Y6Ta2Ti2AlBi6(1 0 3) surface [No. 82]
functional: ML-DFT (PBEsol)
work function: 3.55 eV

BaMgZn2Ge2(01-15) surface [No. 164]
functional: ML-DFT (r2SCAN)
work function: 3.48 eV

Fe3PdSb4(10-10) surface [No. 164]
functional: ML-DFT (r2SCAN)
work function: 4.66 eV

CuPdAs(1 0 3) surface [No. 139]
functional: ML-DFT (r2SCAN)
work function: 4.79 eV

Ti6IrAu [Pm-3], (111) surface
functional: ML-DFT (r2SCAN)
work function: 3.46 eV

MnCo2GeO(1 1 2) surface [No. 63]
functional: ML-DFT (r2SCAN)
work function: 4.44 eV

AuLu4Ge4(0 2 1) surface [No. 62]
functional: ML-DFT (r2SCAN)
work function: 3.74 eV

PaCo2Ga(1 1 1) surface [No. 225]
functional: ML-r²SCAN+rVV10
work function: 4.13 eV

Nb5Ru4Si4(3 0 1) surface [No. 87]
functional: ML-DFT (r2SCAN)
work function: 4.27 eV

ThNb9Si4Bi2W10(1 -1 1) surface [No. 1]
functional: ML-DFT (r2SCAN)
work function: 3.92 eV

Mo3Si(1 0 0) surface [No. 86]
functional: ML-DFT (r2SCAN)
work function: 4.30 eV

Ca2Cu4ZnGe3(1 0 0) surface [No. 115]
functional: ML-DFT (r2SCAN)
work function: 3.97 eV